Machine-learning estimates, not calculations

Crystal & System & Functional & Binding energy of the pair in charge state +3 [eV] \\
\hline
wurtzite BeO & Mo_Be-Re_Be pair & ML-estimated HSE06 & -1.16 \\